Estimates, from a fitted model

# ML-estimated optical dielectric constant; ML-estimated band gap [electron volts]
BaSb₆Pb₄O₁₄: 4.93, 2.83
NaTiS4: 6.0, 1.73
K₀.₆Rb₀.₄Br: 2.34, 6.95
GdCu4P12: 14.5, 0.91
NaSrH₆N₃: 2.64, 3.57
Li₀.₈K₀.₂Br: 2.80, 7.11
CaLa₂Al₄B₂O₁₃: 3.24, 6.73
Cl10Hg2Se3: 4.14, 2.96
Lu₆Ta₄Fe₃O₂₂: 4.37, 2.13
LuMnAsO: 8.5, 0.96
LiNbSiO₅: 3.68, 4.42
In₃ScO₆: 3.97, 3.51
SiGe₂S₆: 5.1, 3.46
SrI: 4.84, 1.47
V₂Fe₂GeO₉: 4.85, 1.75
BaKF3: 2.02, 10.03
Nd₀.₀₃In₂Fe₀.₉₇S₄: 6.9, 1.35
Zn4Hg3Te7: 9.5, 0.79
K₀.₈₅Na₀.₁₅F (space group Fm3̄m, No. 225): 1.84, 10.32
Sr₂.₇Ba₀.₃ScRhO₆: 4.37, 2.70
ScBr₃: 3.78, 3.95
BiCuTe₂: 22.0, 0.29
Si(Bi₃S₅)₄: 12.0, 1.36
TmNbO₄: 4.55, 4.89
NaAlB₂O₅: 2.32, 6.02
Ba₂Ni₂Sc₁₂O₂₂ (space group R3̄m, No. 166): 4.26, 3.79
NaMo₁.₈₅S₀.₁₅O₅: 4.82, 1.45
BaWO₃(SeO₃): 3.69, 4.01
InAs₄F₂₁: 1.96, 6.25
Al₀.₂₅₆La₀.₃₈₄In₀.₁₃Ga₀.₂₃N: 6.3, 2.77
BaAg₂SiS₄: 5.5, 2.40
Ba₂V₃ZnO₈: 4.48, 1.35